Throughout this document, values are a machine-learned model's estimates of what the named functional would produce, not calculations or measurements. Some random noise has been added.

Our ML-DFT-r2SCAN estimate of the dopant segregation energy (best interface site relative to the semiconductor interior, negative if the interface is preferred) for a single antimony atom replacing Si in the interfacial region of ScCu (relaxed from COD 1523972)/Si(100) (remark: an idealized interface) is -0.6 eV.
The ML-DFT-r2SCAN interface segregation energy (referenced to the dopant inside the semiconductor, negative if the best interface site attracts it) for a single phosphorus atom replacing Si at the Si(110) face beneath a layer of PdSi (remark: an idealized interface) is -0.8 eV.
The entry for beryllium on the Si sublattice where Ta₂Si meets Si(100) (remark: an idealized interface) records the ML-DFT-r2SCAN best-site segregation energy as -2.5 eV.
With ML-DFT-r2SCAN, the interface segregation energy for substitutional phosphorus at the plane of contact between Ir₂Si and Ge(110) (remark: an idealized interface) is -1.9 eV.
As for an extra zirconium atom between lattice sites at the YSn₃/Ge(100) interface (remark: an idealized interface), the interfacial dopant segregation energy with ML-DFT-r2SCAN comes out at about -2.6 eV.
Evaluating the bulk-to-interface segregation energy for the boron interstitial located at the Ge(100)/CaSi (CrB type) boundary (remark: an idealized interface) with ML-DFT-r2SCAN gives -3.90 eV.
According to ML-DFT-r2SCAN, the dopant segregation energy (best interface site relative to the semiconductor interior, negative if the interface is preferred) for the palladium interstitial at the interface of Os (hcp) on Si(100) (remark: an idealized interface) equals -1.95 eV.
